Estimated by a model fitted to DFT

Formula	Space group	System	Method	Remark	Result
4H-SiC	-	complex of a germanium atom occupying a silicon site and interstitial cobalt	ML-predicted HSE06	-	pair binding energy for a Fermi level at the conduction band's bottom 0.06 eV
wurtzite AlN	P63mc	Y on Al's site next to interstitial Cl	ML-predicted HSE06	shallow levels aren't counted	ε(0/-1) − E_V 3.17 eV
monoclinic HfO2	-	single K interstitial in the first coordination shell of an interstitial F atom	surrogate HSE06	-	binding energy with pair and constituents neutral 4.96 eV
α-Al2O3	-	nearest-neighbor pair of an extra, interstitial lithium atom and tin replacing an aluminum atom	estimated HSE06	-	defect-pair binding energy for Sn_Al(+1) + Li_i(+1) → Sn_Al–Li_i(+2) -0.36 eV
monoclinic ZrO2	-	Ba-on-Zr substitution and a single Ti atom replacing Zr on neighbouring sites	ML-predicted HSE06	-	binding energy (positive if they attract) (Ba_Zr(0) + Ti_Zr(0) → Ba_Zr–Ti_Zr(0)) 1.01 eV